Sr3Rh2Si3O12 (Ia-3d, no. 230); ML-r2SCAN+U; density: 5.14 g cm⁻³
AgIn2AsSe2 (I-4m2, no. 119), temperature: 300 K; ML-r2SCAN+rVV10; lattice thermal conductivity (kL): 1.22 W/m·K